Calculated results with some random noise added

Calculations on In on Hf's site next to interstitial Cu in monoclinic HfO2 (P21/c) with approximate hybrid DFT (HSE06) yield a binding energy (positive if they attract) (In_Hf(-1) + Cu_i(+1) → In_Hf–Cu_i(0)) of 1.14 eV.